Estimated by a model fitted to DFT

Task: estimate the ML-r²SCAN+rVV10 result for Pm-3m YAg(110) on Pna21 CdP2(010) (remark: this method failed a lab check: work of separation).
Answer: separation work 1.71 J m⁻²

Q: What does ML-r²SCAN+rVV10 give for R-3m As(0001) on Pnma Cr3C2(001)?
A: The separation work is 2.16 J m⁻².